Surrogate-model predictions

α-quartz SiO2 [#154], Nb_Si–Al_Si center; ML-HSE06 hybrid DFT; association energy (Fermi level in the middle of the gap, > 0 is attractive) 1.14 eV